Surrogate-model predictions

Formula & Functional & Remark & Interfacial work of separation [J m-2] \\
\hline
tetragonal TiAlN2(001) [rock salt (100)] on orthorhombic BaAg2(011) & ML-r2SCAN+rVV10 & - & 1.08 \\
Au(111) bonded to B-terminated aluminium diboride-type AlB2(0001) & ML-r2SCAN+rVV10 & this method has passed no lab check, and failed one on pairs that react & 2.09 \\